Estimates, from a fitted model

ML-estimated refraction index:
Rb$_{2}$Co$_{2}$Se$_{3}$O$_{12}$ is 1.68
Gd$_{3}$Y$_{5}$O$_{12}$ is 1.93
CaAu$_{2}$S$_{4}$O$_{16}$ is 1.73
Bi$_{3}$In$_{2}$IS$_{7}$ is 3.31
In$_{0.99}$Cd$_{0.01}$P is 3.16
K0.25Na0.75HgCl3H4O2 is 1.65
AgGa$_{7}$Se$_{11}$ is 2.68
K$_{2}$Mn$_{2}$Se$_{3}$O$_{12}$ is 1.68